Estimates for ideal, clean interfaces

Within estimated r2SCAN+rVV10, I4/mcm Zr2Ni(101) on P6/mmm NbB2(0001) is found to have a work of separation of 5.75 J/m².
a film of TiAl(101) on MgF2(100) (rutile structure) was studied in estimated r2SCAN+rVV10 (remark: this method failed a lab check: a work of adhesion's change between two substrates), where its work of separation equals 0.5 J/m².